# Output of a DFT surrogate for possibly hypothetical materials

ML-r2SCAN+rVV10 run on platinum rhodium telluride (PtRh3Te8) in #156 finished: plasma frequency = 3.69 eV